Machine-learning estimates, not calculations

At the surrogate r2SCAN+rVV10 level, Pt2Si3(10-10) with an AlB2-type YSi2(10-10) overlayer shows a work of separation per unit area of 1.96 J m⁻².
At the surrogate r2SCAN+rVV10 level, Sr3SiO(010) with a LiPb(11-20) overlayer (remark: this method failed a lab check: work of separation) shows a work of separation per unit area of 0.82 J m⁻².
According to surrogate r2SCAN+rVV10, Ti(10-11) with a CaTi2O4(010) overlayer has a work of separation per unit area of 4.05 J m⁻².
At the surrogate r2SCAN+rVV10 level, Cs2PtCl6(100) with a triclinic HfZrO4(001) [baddeleyite (001)] overlayer shows a work of separation per unit area of 0.29 J m⁻².
At the surrogate r2SCAN+rVV10 level, ferroelectric orthorhombic ZrO2(100) with a TmMg(100) overlayer (remark: this method failed a lab check: work of separation) shows a work of separation per unit area of 2.85 J m⁻².
At the surrogate r2SCAN+rVV10 level, P6/mmm LaZn5(0001) on R-3m GeSb2Te4(0001) (remark: this method failed a lab check: work of separation) shows a work of separation per unit area of 1.19 J m⁻².
At the surrogate r2SCAN+rVV10 level, ZnO(11-20) with a LaTaO4(011) overlayer shows a work of separation per unit area of 0.87 J m⁻².
According to surrogate r2SCAN+rVV10, WSi2(101) with a Ni3C(01-12) overlayer has a work of separation per unit area of 4.32 J m⁻².
According to surrogate r2SCAN+rVV10, Cmcm CaAg(111) on R-3c Ni3C(11-23) has a work of separation per unit area of 2.7 J m⁻².
At the surrogate r2SCAN+rVV10 level, Ta4AlC3(0001) with a NbGa3(001) overlayer shows a work of separation per unit area of 4.49 J m⁻².
At the surrogate r2SCAN+rVV10 level, Cmcm Zr3AlN(001) on P63/mmc La(0001) shows a work of separation per unit area of 2.28 J m⁻².
According to surrogate r2SCAN+rVV10, Nd(0001) with a bcc W(100) overlayer has a work of separation per unit area of 3.45 J m⁻².
At the surrogate r2SCAN+rVV10 level, TiN(100) with a Lu(0001) overlayer shows a work of separation per unit area of 2.55 J m⁻².
According to surrogate r2SCAN+rVV10, Ti3AlC(111) with a PdHg(101) overlayer has a work of separation per unit area of 3.19 J m⁻².
According to surrogate r2SCAN+rVV10, La10Si8O3(10-10) with a NbIr(101) overlayer has a work of separation per unit area of 3.13 J m⁻².
At the surrogate r2SCAN+rVV10 level, CuTe(001) with a WSi2(101) overlayer shows a work of separation per unit area of 0.4 J m⁻².
According to surrogate r2SCAN+rVV10, Pm-3m MgPd(110) on P63/mmc PdTe(10-11) has a work of separation per unit area of 1.69 J m⁻².
According to surrogate r2SCAN+rVV10, the Pt3Sn(111)/YTaO4(010) interface (remark: this method failed a lab check: a work of adhesion's change between two substrates) has an interface separation energy of 0.66 J m⁻².
According to surrogate r2SCAN+rVV10, Zr2Si(101) with a ZrMo2(100) overlayer has a work of separation per unit area of 4.32 J m⁻².
At the surrogate r2SCAN+rVV10 level, MoGe2(001) with a MoP(10-11) overlayer shows a work of separation per unit area of 3.51 J m⁻².
According to surrogate r2SCAN+rVV10, Sr(001) on Nb2O5(100) (B-type pentoxide structure) (remark: this method failed a lab check: a work of adhesion's change between two substrates) has an interface separation energy of 1.86 J m⁻².
According to surrogate r2SCAN+rVV10, Ti5Si3(10-11) with a Zn(0001) overlayer has a work of separation per unit area of 2.78 J m⁻².
At the surrogate r2SCAN+rVV10 level, NaCl(100) with a RhTe(10-10) overlayer (remark: this method failed a lab check: work of separation) shows a work of separation per unit area of 0.21 J m⁻².
According to surrogate r2SCAN+rVV10, ThCl4(001) with a Nb3Sn(100) overlayer (remark: this method failed a lab check: work of separation) has a work of separation per unit area of 0.98 J m⁻².